According to ML-r²SCAN and PBEsol+U, Na₄MnSn₂S₇ in C2, monoclinic has a low-frequency dielectric constant of 10. At the ML-r²SCAN+rVV10 level, glassy ZrO₂–PbO–TiO₂ (80 mol% ZrO₂, 14 mol% PbO, 6 mol% TiO₂) (remark: a learned potential made the glass) shows a density of 5.9 g/cm^3.